Neural-network predictions for possibly hypothetical materials.

According to ML-r2SCAN meta-GGA, Li3Y(BO3)2 [P21/c] has an ionic part of the relative permittivity of 5.6.
According to ML-r2SCAN meta-GGA, Pu21In4Bi2O37 [I4/mmm] has a cohesive energy of the solid of 6.02 eV per atom.
According to ML-r²SCAN shifted to the HSE06 gap, Ca3(BH4)3(BO3) [Cmc21] has a refractive index along the c axis at 589 nm of 1.67.
At the ML-r²SCAN with spin–orbit coupling level, CeHfSi2O8 [I-4m2] shows a SOC-induced valence-band spin splitting of 0.20 meV.
According to ML-r2SCAN meta-GGA, Sc2Zn5Pb [Cmcm] has a universal anisotropy index A^U of 0.285.
At the ML-r2SCAN meta-GGA level, NiRu2Ir9 [P4/mmm] shows a product of resistivity and mean free path of 7.1 ×10⁻¹⁶ Ω m².
According to ML-r²SCAN with spin–orbit coupling, EuBi6PtI12 [R-3] has a linear-in-k valence-band spin-splitting parameter of 0.0000 eV Å.
According to ML-r2SCAN meta-GGA, OsTa2N [Pm] has a magnetic moment of 0.000 μB per atom.
According to ML-r²SCAN+U, SrMn2P2O8 [Cc] has a vibrational free energy at 50 K of 81.7 meV per atom.
At the ML-r²SCAN+rVV10 level, La(111) on an antifluorite-structured Li2O(110) substrate shows an interface spacing of 2.55 angstrom.
According to ML-r²SCAN+rVV10, Ba3GaPd [C2/m] has an electronic density of states at the Fermi level N(EF) of 0.65 per eV per atom.
According to ML-r2SCAN meta-GGA, Pd3AuBi [P21/m] has a reflectance at a wavelength of 450 nm of 53.4 %.
According to ML-r2SCAN meta-GGA, TiCu2Ag11S2F18 [P-1] (remark: probably metallic, and in good metals electrons carry most of the heat) has a minimum lattice thermal conductivity κ_min of 0.551 W/m-K.
According to ML-r2SCAN meta-GGA, Zr3TiZn18Pb2 [P-6m2] has a 700–1350 nm absorption cross section per volume of a sphere in water in the small-particle limit of 3.90 μm²/μm³.
At the ML-r²SCAN+rVV10 level, La2ZnSe [Cmcm] shows a speed of sound (longitudinal) of 3.88 km s⁻¹.
According to ML-r2SCAN meta-GGA, Hf2CoCuGe2 [P3m1] has a cohesive energy of the solid of 5.42 eV per atom.